Calculated results with some random noise added

approximate r2SCAN run on Sc2O3 (space group Ia-3), diffusing Ga interstitials with charge +3, bixbyite finished: migration enthalpy (in all three dimensions) = 1.81 eV